# Predictions of a model fitted to DFT for materials that may not exist (not calculations)

- C4H10Cu2F2N2 (C2/c): ML-r²SCAN+rVV10 shifted to the HSE06 gap lowest photon energy with direct absorption coefficient α_dir ≥ 10 μm⁻¹ 5.22 eV
- Ba2S2Se2Sn (P21/m): ML-r²SCAN+rVV10 largest phonon band gap 84 cm^-1
- (20-1) AlNaO8Se2 surface (C2/m): ML-r²SCAN+U filled surface-state position with respect to the VB maximum 0.346 eV
- In8Pt4Sr (I4/mmm): ML-r²SCAN interband imaginary permittivity ε″ at 1.25 eV 31.4
- Y3SrS2 (Immm): ML-r²SCAN+rVV10 average interband ε₂ between 800 and 2500 nm 21.2
- Ca3LaO9Ta2 (P-3m1): ML-r²SCAN+U and HSE06 birefringence 0.139
- PuScNClF (R-3m): ML-r²SCAN+rVV10 transport spin polarization P_t 54 %
- K2MnO7V2 (Pnma): ML-r²SCAN+U shifted to the HSE06 gap refractive index at 589 nm for light polarized along c 1.92
- Bi (01-12) (R-3m) on top of Ti2O (01-11) (P-3m1): ML-r²SCAN+rVV10 work function of Bi minus that of Ti2O 0.49 eV
- Sc5Rh2 (Ibam): ML-r²SCAN energy of formation including the spin-orbit interaction -0.62 eV atom⁻¹
- (201) Mg2O21Sc8 surface (C2/m), from the bulk band edges: ML-HSE electron affinity χ 1.89 eV
- O6Se2Th (P21/c): ML-HSE estimated lowest direct bandgap 5.75 eV